Estimated by a model fitted to DFT

[estimated r2SCAN] fluorite-type NiSi2, F atom at an interstitial site: migration enthalpy = 0.69 eV
[ML-predicted HSE06] InP (F-43m), interstitial W atoms with charge +6, zinc-blende: energy barrier for diffusion (excluding formation) = 2.7 eV
[ML-HSE06] bixbyite Sc2O3, S on O's site next to Sb on Sc's site: energy released by the reaction S_O(+4) + Sb_Sc(+2) → S_O–Sb_Sc(+6) = -1.8 eV
[ML-predicted HSE06] rock-salt MgO, 1NN complex of a single Li interstitial with Be on the Mg sublattice: binding energy (positive if they attract) (Be_Mg(0) + Li_i(+1) → Be_Mg–Li_i(+1)) = 0.53 eV
[surrogate HSE06] α-Al2O3, 1NN complex of substitutional Ca on the Al site with P on the O sublattice: stabilization energy of the pair in Ca_Al(-1) + P_O(0) → Ca_Al–P_O(-1) = 0.17 eV
[ML-HSE06] monoclinic HfO2 (P21/c), single Li interstitial paired with a single Mo atom replacing Hf at nearest-neighbour distance: binding energy (positive if they attract) (Mo_Hf(+2) + Li_i(+1) → Mo_Hf–Li_i(+3)) = -0.26 eV
[surrogate HSE06] cubic In2O3, complex of silver replacing an indium atom and sulfur on the oxygen site: binding energy evaluated at the host's own trapped hole's level = 2.83 eV
[ML-estimated HSE06] B4 ZnO, complex of Na substituting for Zn and an interstitial Na atom at nearest-neighbour separation: binding energy with pair and constituents neutral = 3.27 eV
[ML-predicted HSE06] beta-Si3N4, P_N-H_i pair: charge-conserving binding energy for P_N(0) + H_i(-1) → P_N–H_i(-1) = 0.48 eV
[ML-estimated HSE06] HfZrO4 (Pc), Cr_i interstitial beside Cd in place of one Hf atom, an ordered alloy: binding energy (positive if they attract) (Cd_Hf(-2) + Cr_i(-1) → Cd_Hf–Cr_i(-3)) = 0.25 eV
[ML-estimated HSE06] rutile TiO2 (P42/mnm), N_O-Cu_i complex: reaction energy gain for N_O(+6) + Cu_i(+2) → N_O–Cu_i(+8) = -0.45 eV
[ML-estimated HSE06] quartz-type GeO2, nearest-neighbour configuration of a single P atom replacing Ge and Zn on the Ge sublattice: binding energy for P_Ge(+1) + Zn_Ge(-2) → P_Ge–Zn_Ge(-1) = 1.82 eV
[ML-estimated HSE06] sphalerite ZnTe, complex of one S atom in place of a host Te atom and Cl at an interstitial site at nearest-neighbour separation: binding energy (positive if they attract) (S_Te(0) + Cl_i(-1) → S_Te–Cl_i(-1)) = 0.31 eV
[surrogate HSE06] monoclinic Ga2O3, complex of a vanadium interstitial and a S-on-O substitution: pairing energy for neutral pair from neutral constituents (energy released on pairing) = 0.15 eV
[ML-predicted HSE06] bixbyite Y2O3, nearest-neighbor pair of a zirconium atom occupying an yttrium site and barium substituting for yttrium: binding energy for Ba_Y(+1) + Zr_Y(+1) → Ba_Y–Zr_Y(+2) = 0.1 eV
[estimated HSE06] α-quartz SiO2, Re on Si's site next to interstitial O (remark: shallow levels aren't counted): +2/+1 level, VBM-referenced = 0.62 eV
[ML-predicted HSE06] rhombohedral LaAlO3, B substituting for La next to a Li_Al substitution: binding energy, neutral complex from neutral partners = 1.26 eV
[ML-HSE06] C (Fd-3m), silicon substituting for carbon paired with an extra, interstitial chlorine atom: binding energy (positive if they attract) (between neutral defects) = 0.23 eV
[ML-HSE06] crystalline InGaZnO4, with Ga and Zn ordered in rows, Y on the In sublattice with K substituting for Ga as its nearest neighbour: binding energy (positive if they attract) (Fermi level at the conduction band's bottom) = 0.04 eV
[ML-estimated HSE06] wurtzite AlN, Fe_Al-Ge_Al pair (remark: shallow levels aren't counted): energy of the +1/0 transition above the valence band top = 2.77 eV
[ML-predicted HSE06] zinc-blende GaAs, complex of beryllium in place of one gallium atom and phosphorus replacing an arsenic atom: pair binding energy at total charge -1 = -0.01 eV
[ML-HSE06] rutile SnO2, complex of Lu substituting for Sn and one Ga atom in place of a host Sn atom at nearest-neighbour separation: neutral binding energy = 0.91 eV
[estimated HSE06] 4H-SiC, Bi substituting for C directly beside substitutional Be on the Si site: binding energy (attraction positive) for Be_Si(-2) + Bi_C(+1) → Be_Si–Bi_C(-1) = 2.62 eV
[ML-predicted r2SCAN] ZrSiO4 (I41/amd), diffusing Sc interstitials in charge state +1, zircon-type: kinetic barrier to long-range diffusion = 0.26 eV
[surrogate HSE06] 2H-MoS2 (P63/mmc), single Ta atom replacing Mo with an extra N atom between lattice sites as its nearest neighbour: neutral binding energy = 1.36 eV
[surrogate HSE06] cubic BN, complex of substitutional Si on the B site and interstitial Ni at nearest-neighbour separation: stabilization energy of the pair in Si_B(+1) + Ni_i(-2) → Si_B–Ni_i(-1) = 2.93 eV
[ML-estimated HSE06] bulk 2H-WS2, Nb on W's site next to Si on W's site (remark: shallow levels aren't counted): (-1/-2) level measured from the valence band maximum = 0.81 eV
[ML-estimated r2SCAN] HfSiO4 (I41/amd), interstitial Mo atom carrying total charge +6, zircon-type: migration energy = 1.38 eV
[ML-predicted HSE06] diamond cubic Si (Fd-3m), Pd replacing a Si atom paired with Sc on the Si site (remark: shallow levels aren't counted): location of ε(0/-1) above the valence band edge = 0.73 eV
[ML-estimated HSE06] wurtzite GaN (P63mc), Li_Ga-Te_N pair: binding energy (positive if they attract) (Fermi level at the valence band's top) = 4.17 eV
[ML-estimated HSE06] wurtzite BeO, Re_Be-V_O complex: pair binding energy (Re_Be(0) + v_O(0) → Re_Be–v_O(0)) = 2.95 eV
[estimated r2SCAN] ZrO2 (P42/nmc), Hf migration by the vacancy mechanism, tetragonal, on Zr's site, paired with a vacancy of Zr, charge -4: rate-limiting migration barrier = 3.25 eV